# Learned estimates of DFT results for real and hypothetical materials

[ML-r²SCAN] ScZnF5 (space group P-1, triclinic): electronic permittivity by r2SCAN = 2.26
[ML-HSE] Cr3Pm10O24 (space group C2, monoclinic): electronic permittivity = 4.10
[ML-r²SCAN and r²SCAN+rVV10] RbLaSe2 (space group R-3m): electronic permittivity = 4.80
[ML-r²SCAN+rVV10 and PBEsol+U] ordered HgW1.5Mo0.5Se4 (space group P-3m1, trigonal): electronic permittivity = 14.1
[ML-r²SCAN] BiTlS2 (space group R-3m, rhombohedral): electronic permittivity by r2SCAN = 13.1
[ML-HSE06, on the structure from r²SCAN+U] WMnO4 (space group C2/m, monoclinic): electronic permittivity in HSE06 = 3.57
[ML-r²SCAN] TiSrO3 (space group Pnma, orthorhombic): electronic permittivity = 5.56
[ML-HSE] RuCoLaBaO6 (space group P21, monoclinic): electronic permittivity = 5.64
[ML-r²SCAN] GeSc2Se4 (space group R-3m, rhombohedral): electronic permittivity by r2SCAN = 10.4
[ML-r²SCAN] GaCuTeS (space group Cc, monoclinic): electronic permittivity = 9.7
[ML-r²SCAN] GaInSrO4 (space group Cmcm, orthorhombic): electronic permittivity = 3.70
[ML-r²SCAN] PaGdO4 (space group I41/amd, tetragonal): electronic permittivity = 5.15
[ML-HSE] Rb2NaInF6 (space group I4/m): electronic permittivity = 2.04
[ML-r²SCAN and r²SCAN+rVV10] C10H19N2O4P (space group P21, monoclinic): electronic permittivity = 2.49
[ML-r²SCAN and PBEsol+U] ordered Gd4Al0.5Ga0.5AgSe4S4 (space group C2/c, monoclinic): electronic permittivity = 8.1
[ML-r²SCAN] Sn3TiBa4O12 (space group P4/mmm, tetragonal): electronic permittivity by r2SCAN = 4.62
[ML-HSE] CrAg2O4 (space group P21/m, monoclinic): electronic permittivity = 4.75
[ML-HSE06, on the structure from r²SCAN] ordered Mg0.25Cd0.5Zn0.25S (space group I-4, tetragonal): electronic permittivity in HSE06 = 4.77
[ML-HSE] AgHfRaSF5 (space group P-1, triclinic): electronic permittivity = 3.01
[ML-r²SCAN] Ba2SiO4 (space group Fddd, orthorhombic): electronic permittivity = 3.10
[ML-r²SCANh] Nb2Cd3O8 (space group R-3m, rhombohedral): electronic permittivity = 3.72
[ML-r²SCAN and r²SCAN+rVV10] LiIn4P3TeS (space group R3m): electronic permittivity = 8.0
[ML-HSE] ordered Cs1.5Rb1.5AlTe3 (space group P21/c, monoclinic): electronic permittivity = 4.12
[ML-HSE] trigonal Ti5Na4O12: electronic permittivity = 4.19